Crystal	Space group	Case	Method	Remark	Ionisation energy [eV]
(01-12) YMn2NbO6 surface	#146	from the bulk band edges	ML-DFT-r2SCAN	-	4.69
RbLuBeS3	Cmcm	(150) surface, from the bulk band edges	ML-DFT-HSE06	-	5.72
CuO	P6$_3$mc	(21-30) face, from the bulk band edges	ML-DFT-HSE06	-	6.34
Na4CaMg7O18	C2/c	(001) surface, from the bulk band edges	ML-r²SCAN+U	-	3.98
BaWO$_4$	Pa-3	(201) face, from the bulk band edges	ML-DFT-HSE06	-	8.27
HoSc2O4Br	P4/mmm	(001) surface, from the bulk band edges	ML-DFT-HSE06	4f levels left out	8.09
SnBiTe$_3$	R-3	(10-14) face, from the bulk band edges	ML-r²SCAN+rVV10	-	4.95
ZnBe$_2$S$_3$	Cc	(010) face, from the bulk band edges	ML-DFT-HSE06	-	6.80
Zn3(BO3)2	P-1	(110) surface, from the bulk band edges	ML-DFT-r2SCAN	-	7.27
Ag$_2$O	Pnma	(001) face, from the bulk band edges	ML-DFT-HSE06	-	5.84
LiBaAlV$_2$Si$_3$O$_{12}$	P2$_1$	(001) face, from the bulk band edges	ML-r²SCAN+U	-	4.33
V$_2$O$_5$	C2/c	(31-1) face, from the bulk band edges	ML-DFT-HSE06	-	8.83